formula & space group & theory & estimated band gap E$_{g}$ [eV] \\
\hline
ordered In$_{1.5}$Al$_{0.5}$Cl$_{3}$ & No. 36 & ML-DFT-HSE06 & 3.43 \\